ML estimates for real and hypothetical materials

Calculations on C17H11NdO11 (P-1) with ML-r2SCAN+rVV10 yield a universal elastic anisotropy (AU) of 5.4.
With ML-DFT-r2SCAN, we obtain for VMnSi (Immm) a universal elastic anisotropy (AU) of 1.34.